ML-r²SCAN gives trigonal Mg12Ti3PdRu6 (P31m, #157) a predicted band gap E_g of 0.00 eV.

ML-r²SCAN predicts that KNaCa2Gd4Co2Ti2O16 (Cmm2) has a predicted band gap E_g of 1.11 eV.

ML-r2SCAN+rVV10 predicts that Na2AlInCuBiSe6 (P-3m1) has a predicted band gap E_g of 0.26 eV.

ML-r²SCAN predicts that LiCu2AsAu2O6 (Pnma) has a predicted band gap E_g of 0.55 eV.